Machine-learning estimates, not calculations

Within ML-predicted HSE06, the Al_Hf-F_i complex in polar orthorhombic HfO2 [Pca21] is found to have a binding energy associated with Al_Hf(0) + F_i(0) → Al_Hf–F_i(0) of 1.5 eV.
Ge substituting for Si paired with a vacancy on the Si site in diamond cubic Si [Fd-3m] was studied in ML-HSE06, where its complex binding energy with E_F at the valence band's top equals 0.4 eV.